Wherever a method is named below, the value is a machine-learned estimate of what it would give, not a calculation or measurement. Some random noise has been added.

The relaxed work of adhesion obtained with ML-estimated DFT-r2SCAN for Mg (0001) deposited over an amount of S equivalent to 0.46 ML on MoB2 (10-14) (rhombohedral MoB2 type) (remark: not checked against measurements) is 0.73 J m-2.
Going by ML-estimated r2SCAN+rVV10, the work of separation (relaxed, with the impurity staying on whichever surface gives the lower energy) for Al (111) in contact with HfO2 (101) (tetragonal zirconia structure) across an interface containing 3/4 ML of O (remark: this method failed a lab check: a work of adhesion's change between two substrates) should be 1.9 J m-2.
Note that the ML-estimated DFT-r2SCAN interfacial work of separation for an interface holding C impurities at 3.4e14 cm⁻² between Tl (0001) and W2C (111) (ζ-Fe2N type) (remark: not checked against measurements) is about 1.1 J m-2.
Based on ML-estimated r2SCAN+rVV10, the relaxed work of separation (cost per unit area of detaching the film, with the impurity on the more favourable face) for the Au (001)/HfSiO4 (100) (zircon type) stack with a sheet density of 8.9e14 O atoms per cm² between the layers (remark: this method failed a lab check: a work of adhesion's change between two substrates) is estimated at about 0.81 J m-2.
For the relaxed separation work of MgB2 (10-11) (aluminium diboride type) covered first with B impurities at 1.2e15 cm⁻² and then with Al (001) (remark: this method has passed no lab check, and failed one on pairs that react), ML-estimated r2SCAN+rVV10 yields 2.30 J m-2.
In the case of Re (0001) on MgO (110) (rock salt type) with 4.6e14 S atoms per square centimetre between them (remark: not checked against measurements), the relaxed separation energy per unit area from ML-estimated DFT-r2SCAN is about 0.63 J m-2.
Estimated relaxed separation work (lower of the values for leaving the impurity on the film or on the substrate) for a layer of Cu (001) on a substrate of SiO2 (101) (α-cristobalite structure) with 11.0 C atoms per square nanometre sandwiched between them (remark: this method failed a lab check: a work of adhesion's change between two substrates) (ML-estimated r2SCAN+rVV10): 0.4 J m-2.
The ML-estimated DFT-r2SCAN value of the work of separation (relaxed, with the impurity staying on whichever surface gives the lower energy) for Ir (111) deposited over 3.1 atoms/nm² of O on Al2O3 (01-12) (corundum structure) (remark: not checked against measurements) is 0.7 J m-2.
According to ML-estimated r2SCAN+rVV10, the work of separation after relaxation for NiAl (110) in contact with TiB (101) (FeB type) across an interface containing 2.9 Al atoms per square nanometre (remark: this method has passed no lab check, and failed one on pairs that react) equals 2.70 J m-2.
ML-estimated DFT-r2SCAN | the Bi (0001)/TaN-terminated TaN (10-11) (tungsten carbide structure) interface with 3.0 atoms of S per square nanometre (remark: not checked against measurements) | relaxed separation work | 0.3 J m-2
ML-estimated r2SCAN+rVV10 interfacial work of separation (both surfaces relaxed, impurity retained by the one that binds it more strongly) for W (110) on ZrC (110) (rock salt type) with a sheet density of 8.0e14 S atoms per cm² trapped beneath the film (remark: this method has passed no lab check, and failed one on pairs that react): about 1.6 J m-2.
Checked the ML-estimated r2SCAN+rVV10 relaxed separation work (lower of the values for leaving the impurity on the film or on the substrate) for the Ag (001)/Ga2O3 (100) (β-gallia structure) boundary decorated with Zr at a dose of 7.1e14 cm^-2 (remark: this method failed a lab check: a work of adhesion's change between two substrates) and got 1.57 J m-2.
